Task: estimate the ML-r2SCAN+rVV10 result for TlGaPo2 (I4/mcm).
Answer: distance to the next conduction band 1.4 eV

Task: estimate the ML-r2SCAN result for Rb2CaH4 (Pnma).
Answer: distance to the next conduction band 0.0 eV

Q: What does ML-r2SCAN+rVV10 give for Te2H8AsBrO3 (P21)?
A: The distance to the next conduction band is 0.1 eV.

Task: estimate the ML-r2SCAN+rVV10 result for LaBS3 (Pna21).
Answer: distance to the next conduction band 0.0 eV

Task: estimate the ML-r2SCAN result for Ca3V4O13 (C2/c).
Answer: distance to the next conduction band 0.0 eV

Task: estimate the ML-r2SCAN+rVV10 result for Rb2NaCePbS6 (P31).
Answer: distance to the next conduction band 0.1 eV

Q: What does ML-r2SCAN+rVV10 give for Cs6PbCl8 (R-3m)?
A: The distance to the next conduction band is 0.2 eV.

Q: What does ML-r2SCAN give for Na2PrWO4(PO4) (Ibca)?
A: The distance to the next conduction band is 0.0 eV.

Task: estimate the ML-r2SCAN+rVV10 result for Cs3KRu2O5 (Cm).
Answer: distance to the next conduction band 0.1 eV

Q: What does ML-r2SCAN+rVV10 give for NaAgLaBr5 (C2/c)?
A: The distance to the next conduction band is 0.0 eV.

Task: estimate the ML-r2SCAN+rVV10 result for Cs2KMgBr5 (Immm).
Answer: distance to the next conduction band 1.0 eV

Task: estimate the ML-r2SCAN+rVV10 result for Mg6Br5H7 (Amm2).
Answer: distance to the next conduction band 0.4 eV

Q: What does ML-r2SCAN+rVV10 give for Na3YDy2Te6 (C2/m)?
A: The distance to the next conduction band is 0.3 eV.

Task: estimate the ML-r2SCAN result for MgSn(SO4)2 (P-3m1).
Answer: distance to the next conduction band 0.8 eV

Q: What does ML-r2SCAN+rVV10 give for ScGaHgF8 (C2/m)?
A: The distance to the next conduction band is 2.1 eV.

Q: What does ML-r2SCAN+rVV10 give for K2BaUSe4 (P2/m)?
A: The distance to the next conduction band is 0.4 eV.

Q: What does ML-r2SCAN give for NaNb(PO4)2 (C2/c)?
A: The distance to the next conduction band is 0.0 eV.

Task: estimate the ML-r2SCAN result for LiLaMgSeO6 (P21/m).
Answer: distance to the next conduction band 0.7 eV

Task: estimate the ML-r2SCAN+rVV10 result for C18H16P2O2S2 (P-1).
Answer: distance to the next conduction band 0.1 eV

Task: estimate the ML-r2SCAN+rVV10 result for K2BaCd2S4 (C2/m).
Answer: distance to the next conduction band 1.1 eV

Task: estimate the ML-r2SCAN result for PZT 75/25 (Cm).
Answer: distance to the next conduction band 0.2 eV

Q: What does ML-r2SCAN+rVV10 give for C12H8CdN2O5 (P-1)?
A: The distance to the next conduction band is 0.1 eV.

Q: What does ML-r2SCAN give for Sr3BaGe2 (Ibam)?
A: The distance to the next conduction band is 0.4 eV.

Task: estimate the ML-r2SCAN+rVV10 result for Li3TlTiS4 (P-43m).
Answer: distance to the next conduction band 0.1 eV